{"compound": "rhombohedral TlGaSe₂", "space_group": "R3̄m", "method": "ML-hybrid DFT (HSE06)", "electronic part of the relative permittivity (εel)": 10.1}
{"compound": "hexagonal Zr₄Ti₃", "space_group": "P6₃/m", "method": "ML-DFT (r2SCAN)", "enthalpy of formation [eV per atom]": 0.07}
{"compound": "amorphous Si₃₁.₉Zr₆.₉B₁.₆O₁₉.₁N₄₀.₆", "method": "ML-r²SCAN+rVV10", "remark": "a learned potential made the glass", "formation energy [eV per atom]": -1.70}
{"compound": "rhombohedral Y₄Hf₂F", "space_group": "R3̄m", "method": "ML-hybrid DFT (HSE06)", "enthalpy of formation [eV per atom]": -0.63}